crystal, space group, system, method, remark, result
P42/mnm IrO2(110) on F-43m SiGe(110), -, -, ML-r2SCAN+rVV10, this method failed a lab check, interfacial work of separation 3.25 J m⁻²
Na2HgGeS4, Pmn21, S vacancy (V_S), ML-HSE06, further charges may be stable, (−1/0) charge transition level above the VBM 2.33 eV
amorphous Si0.8Ca0.2O1.8/1L MoS2, -, -, ML-r2SCAN with hybrid band edges, a learned potential made the glass; this method failed a lab check, electron injection barrier 2.96 eV
ScBr3 (2L), -, -, ML-r2SCAN+rVV10, this method failed a lab check, work of adhesion 0.179 J m⁻²
amorphous GeSiSe (atomic ratio Ge:Si:Se = 33:25:42), -, -, ML-r2SCAN+rVV10, a learned potential made the glass, energy of formation from the elements -0.11 eV/atom
Sn(100)/LaPO4(001) stack, -, -, ML-r2SCAN+rVV10 with HSE06 band edges, -, E_c − E_F at the interface 3.18 eV
ZnGeTeO6, P321, "Zn vacancy, in the growth that favours it most", ML-r2SCAN with HSE06 band edges, further charges may be stable, defect formation energy E^f for a mid-gap Fermi level 3.67 eV
NbS2/1L GeS contact, -, -, ML-r2SCAN+rVV10 with HSE06 band edges, this method failed a lab check, E_c − E_F at the interface 2.21 eV
"Si1−xGex (x = 0.875)–AlxGa1−xAs (x = 0.1875) heterointerface, pseudomorphic on GaAs(110)", -, -, ML-HSE06 + SOC, this method failed a lab check, band offset VBM(Si0.125Ge0.875) − VBM(Al0.1875Ga0.8125As) 0.64 eV
KNaPtP2, Cmcm, -, ML-r2SCAN, -, average electron effective mass 0.61 mₑ
AlAs(001) with a BaGe overlayer, -, -, ML-r2SCAN, -, interfacial energy -0.21 J m⁻²
Cr2ZrGeTe6, Fdd2, -, ML-r2SCAN+rVV10, -, predicted band-gap energy 0.00 eV
Bi16O25, P1, -, ML-r2SCAN, -, predicted band-gap energy 1.64 eV
amorphous SiTeS (atomic ratio Si:Te:S = 14:16:70), -, -, ML-r2SCAN with HSE06's shift, a learned potential made the glass; this method failed a lab check, predicted optical gap E_opt from Tauc extrapolation 1.36 eV
Ni5S4, I4/m, -, ML-r2SCAN, -, shear modulus 45.1 GPa
Tb3InSe6, Pnnm, Se on Tb's site, ML-HSE06, further charges may be stable; 4f levels left out, (−1/0) charge transition level above the VBM 0.72 eV
B4Bi2Mn2O4Te, I4/mmm, -, ML-HSE06, -, predicted band-gap energy 0.36 eV
AgAlS2, I-42d, "Ag migration by the vacancy mechanism, charge: 1, path: the easiest", ML-HSE06 on a learned potential's paths, -, activation energy for migration 0.49 eV
Hf4ZrMn3CoAu, P-3m1, "neutral Mn vacancy (V_Mn), under manganese-rich conditions", ML-r2SCAN, -, defect formation energy 1.56 eV
InNi5, C2/m, (001) surface plane, ML-r2SCAN, -, surface energy σ 1.63 J m⁻²
crystalline AlW/amorphous HfSiO4 gate stack, -, -, ML-r2SCAN, a learned potential made the glass; this method failed a lab check, "effective gate work function φ_m,eff 4.07 eV"
Fe3PdPb3O6, Amm2, -, ML-r2SCAN, -, ΔH_f -1.21 eV/atom
GaSiAsS, P3m1, -, ML-r2SCAN+rVV10, -, ΔH_f -0.42 eV/atom
Cu2MoSe4, P-42m, -, ML-r2SCAN+rVV10, -, shear modulus 17.6 GPa